Approximate values: calculated results with some random noise added.

Here the 3D migration barrier for Pt_i diffusion in tetragonal SrTiO3 (I4/mcm, +2 charge state) is given by approximate DFT (r2SCAN) as 3.31 eV.
Q: What is the approximate DFT (r2SCAN) 3D migration barrier for Si migration by the interstitial mechanism in GeO2 (P3121, α-quartz, charge 0) (remark: r2SCAN's barrier changed by +0.45 eV from the smaller supercell to the larger, so it may not be converged in the cell's size; In r2SCAN a form with the displaced host atom further from the guest, or the host further rearranged, lies up to 0.1 eV below the lowest compact form; At the highest saddle the closed shell isn't the lowest electronic state)? A: 3.21 eV.
Next is In migration by the interstitial mechanism in HfZrO4 (Pc, ordered ferroelectric, charge +1), where approximate DFT (r2SCAN) puts the ΔEm ([1 0 0] direction) at 1.42 eV.
[approximate hybrid DFT (HSE06)] The ΔEm ([0 0 1] direction) for F_i diffusion in orthorhombic Si2N2O (Cmc2_1, -1 charge state) is about 1.12 eV.
The entry for diffusion of Al-site La via Al vacancies in θ-Al2O3 (C2/m, -3 charge state) (remark: The r2SCAN search in the smaller supercell gave a path whose top lies 0.3 eV above this path's highest saddle in that same cell) records the approximate hybrid DFT (HSE06) ΔEm ([0 1 0] direction) as about 3.03 eV.
We report the approximate DFT (r2SCAN) ΔEm ([0 0 1] direction) for La_i diffusion in β-Si3N4 (P6_3/m, +3 charge state) as 0.04 eV.
Property: 3D migration barrier; system: Al_i diffusion in diamond-cubic C (Fd-3m, +3 charge state); approximate hybrid DFT (HSE06) value: 2.3 eV.
The entry for diffusion of As-site Se via As vacancies in GaAs (+2 charge state) (remark: The guest and the vacancy have formal charges of one sign, so they may repel, and be kept together only by the definition) records the approximate hybrid DFT (HSE06) 3D migration barrier as about 2.6 eV.
For interstitial vanadium diffusion in AlAs (neutral, unpaired electrons: 5), the approximate hybrid DFT (HSE06) 3D migration barrier is 1.6 eV.
The approximate DFT (r2SCAN) 3D migration barrier for Ni_i diffusion in bixbyite Y2O3 (Ia-3, +2 charge state, unpaired electrons: 2) is 1.4 eV.
With approximate hybrid DFT (HSE06), the ΔEm ([0 1 0] direction) for diffusion of O-site N via O vacancies in zircon-type HfSiO4 (I4_1/amd, -1 charge state) (remark: At the highest saddle the closed shell isn't the lowest electronic state) is 3.68 eV.
We consider Mg_i diffusion in anatase TiO2 (I4_1/amd, +2 charge state), for which the approximate DFT (r2SCAN) 3D migration barrier is 1.3 eV.
Next is As migration by the interstitial mechanism in ZrO2 (P21/c, monoclinic, charge -1), where approximate DFT (r2SCAN) puts the migration barrier in the (1 0 0) plane at 1.37 eV.
Density functional theory with approximate hybrid DFT (HSE06) puts the ΔEm ([0 0 1] direction) for Cl migration by the interstitial mechanism in SnO2 (P42/mnm, rutile, charge +1) at about 0.3 eV.
The approximate DFT (r2SCAN) data give the 3D migration barrier for La_i diffusion in ZnO (+3 charge state) (remark: In r2SCAN a form with the displaced host atom further from the guest, or the host further rearranged, lies up to 0.5 eV below the lowest compact form) as 0.7 eV.
Approximate DFT (r2SCAN) | diffusion of N-site C via N vacancies in AlN (+2 charge state) | migration barrier in the (0 0 1) plane | 3.9 eV
Density functional theory with approximate DFT (r2SCAN) puts the 3D migration barrier for Ga_i diffusion in InP (+1 charge state) at 1.03 eV.
The approximate DFT (r2SCAN) value of the 3D migration barrier for Cr_i diffusion in GaAs (+1 charge state, unpaired electrons: 5) is about 0.20 eV.
